- P4/nmm CaHBr(001) on P-1 Te3SeO8(001): ML-r²SCAN+rVV10 with HSE06 band edges VBO (film − the substrate) -0.2 eV
- trigonal Ga6Nb10C (P-31m, #162): ML-r2SCAN meta-GGA plasma frequency ωp 2.8 eV
- orthorhombic AlCd2O2N (Pca21, #29): ML-r2SCAN meta-GGA formation energy -1.4 eV atom⁻¹
- tetragonal CoZn2(100) surface (I4/mcm, #140): ML-r2SCAN meta-GGA work function 4.2 eV
- triclinic Sn3TiGeTe6S3 (P-1, #2): ML-DD-r²SCANH with spin-orbit coupling predicted electronic band gap 0.6 eV
- junction between Al0.1875Ga0.8125As0.875P0.125 and In0.6875Al0.1875Ga0.125As0.8125Sb0.1875, (001) orientation, at the in-plane lattice constant of GaAs: ML-HSE06 with spin–orbit coupling (remark: this method failed a lab check) CBO (second layer − the first layer) -0.5 eV
- Bi0.59Al0.34Zn0.07O1.465 glass: ML-r²SCAN+rVV10 (remark: a learned potential made the glass) density 7.0 g/cm3
- Hf3ZrTiNbIrO14 (P-4): ML-r²SCAN, quasi-harmonic to first order average linear CTE at 300 K (r2SCAN) 6 ppm/K
- rhombohedral Fe6TiGe4 (R-3m, #166), (Fe_Ge + Ge_Fe) defect complex, charge: 0: ML-r2SCAN meta-GGA antisite pair formation energy (nearby sites) 1.9 eV
- tetragonal CuZnYSi2 (I-4m2, #119): ML-r2SCAN meta-GGA shear modulus of elasticity 58 GPa
- junction between SrZr0.25Hf0.75O3 and KTaO3, (001) orientation, at the in-plane lattice constant of KNb0.75Sb0.25O3: an ML model of a dielectric-dependent hybrid with spin–orbit coupling (remark: this method failed a lab check) CBO (second layer − the first layer) -2.2 eV
- trechmannite (AgAsS2): ML-r²SCAN+rVV10 electron band mass 1.3 mₑ
- monoclinic BiAsSe3 (P21/m, #11), neutral point defect v_Se, Se-rich conditions: ML-r²SCAN+rVV10 defect formation energy 1.3 eV
- cubic La2O3 (lanthanum oxide) (Ia-3, #206), (111) slab: ML-r2SCAN meta-GGA ionization potential (IP) 4.9 eV
- body-centered tetragonal indium, dilute Pt dopant: ML-r2SCAN meta-GGA solution enthalpy referenced to the pure solute element -0.4 eV
- triclinic Sb3P (P1, #1), neutral point defect v_P, P-rich conditions: ML-r²SCAN+rVV10 defect formation energy 1.1 eV
- amorphous Dy0.7Cd0.3O1.35 on top of GaN: ML-r²SCAN with hybrid band edges (remark: a learned potential made the glass; this method failed a lab check; 4f levels left out) electron barrier height 0.1 eV
- triclinic Sb5Mo2W3O20F5 (P-1, #2): ML-r²SCAN+U (remark: without LO-TO splitting) ω_max(Γ) 1034 1/cm
- rhombohedral Mg3C2(0001) surface (R-3m, #166): ML-RPBE RPBE adsorption energy of H -0.3 eV
- tetragonal Ti5Si2Sb (I4/mcm, #140): ML-r2SCAN meta-GGA shear modulus of elasticity 87 GPa
- Ca-terminated orthorhombic perovskite-type CaZrO3(010)/TiN(001) interface: ML-r²SCAN+rVV10 with HSE06 band edges electron barrier height 0.9 eV
- junction between AlGaAs (Al content 12.5%) and GaAs, (001) orientation, at the in-plane lattice constant of AlAs0.6875P0.3125: ML-HSE06 with spin–orbit coupling (remark: this method failed a lab check) CBO (second layer − the first layer) -0.1 eV
- SiNi/amorphous ZrO2: ML-r2SCAN meta-GGA (remark: a learned potential made the glass; this method failed a lab check) effective work function of the metal on the dielectric 4.0 eV
- amorphous LuO1.29N0.14 on top of 1L-WS2: ML-r²SCAN with hybrid band edges (remark: a learned potential made the glass; this method failed a lab check) electron barrier height 2.7 eV
- orthorhombic CrSi (chromium monosilicide) (Cmcm, #63): ML-r2SCAN meta-GGA ρ(300 K) 43 μΩ·cm
- monoclinic LaCr3As8 (P2/m, #10): ML-r2SCAN meta-GGA formation energy -0.5 eV atom⁻¹
- Fm-3m YB12(100) on Imm2 SrSi6N8(100): ML-r²SCAN+rVV10 with HSE06 band edges (remark: this method failed a lab check) electron barrier height 1.8 eV
- I41/amd Sn(100) on P4/nmm ThOSe(001): ML-r²SCAN+rVV10 (remark: this method failed a lab check) W_sep 0.4 J/m2
- P21/m ZrSe3(001) on Pmn21 Cu2HgSiSe4(010): ML-r²SCAN+rVV10 (remark: this method failed a lab check) W_sep 0.3 J/m2
- monoclinic PaNa2Se3 (P2/m, #10): ML-r²SCAN and r²SCAN+rVV10 electronic contribution to the dielectric constant 5.3
- Ca5Sr2SnBr16 (Cm): ML-HSEsol predicted electronic band gap 4.4 eV
- orthorhombic Rh5Te (Cmmm, #65): ML-HSE06 hybrid DFT predicted electronic band gap 0.0 eV